Estimated by a model fitted to DFT

When Ca on Ga's site next to Li on Ga's site in CuAu-I ordered InGaAs2 [P-4m2] (an ordered alloy) is calculated with ML-predicted hybrid DFT (HSE06), the binding energy for (Ca$_{\mathrm{Ga}}$-Li$_{\mathrm{Ga}}$)$^{-1}$ formed from Ca$_{\mathrm{Ga}}^{-1}$ + Li$_{\mathrm{Ga}}^{0}$ (energy cost of separating the pair) is 0.22 eV.
When the (Se$_{\mathrm{O}}$–Mg$_{\mathrm{Hf}}$) defect complex in m-hafnium(IV) oxide is calculated with ML-hybrid DFT (HSE06), the binding energy for (Mg$_{\mathrm{Hf}}$-Se$_{\mathrm{O}}$)$^{0}$ formed from Mg$_{\mathrm{Hf}}^{-2}$ + Se$_{\mathrm{O}}^{+2}$ (energy cost of separating the pair) is 2.25 eV.
When the (Ni$_{\mathrm{i}}$–N$_{\mathrm{O}}$) defect complex in m-zirconium(IV) oxide is calculated with estimated hybrid DFT (HSE06), the binding energy for Fermi level at the host's own trapped hole's level (energy cost of separating the pair) is -2.05 eV.
When the (Cu$_{\mathrm{i}}$–Cl$_{\mathrm{O}}$) defect complex in sapphire (aluminum(III) oxide) is calculated with ML-hybrid DFT (HSE06), the binding energy for (Cl$_{\mathrm{O}}$-Cu$_{\mathrm{i}}$)$^{+2}$ formed from Cl$_{\mathrm{O}}^{+1}$ + Cu$_{\mathrm{i}}^{+1}$ (energy cost of separating the pair) is -0.01 eV.